According to ML-r2SCAN meta-GGA, La5Au2Sb (I4/mcm, no. 140) has a free-carrier plasma frequency of 2.1 eV.
According to ML-r2SCAN on a learned potential's paths, La vacancy (V_La) diffusion in La3ZrPd2Sn3 (P-62m, no. 189) (path: the easiest) has a migration barrier of 1.5 eV.
According to ML-r2SCAN with hybrid band edges, the a-La0.6Si0.4O1.7/GaN interface (remark: a learned potential made the glass; this method failed a lab check) has a conduction band step from GaN to La0.6Si0.4O1.7 of 2.6 eV.
According to an ML model of the study of adsorption in HSE06+D4 (starting from r2SCAN+rVV10's structures), the (0001) surface of TiIr (P-6m2, no. 187) has a CO adsorption energy (HSE06+D4) of -2.4 eV.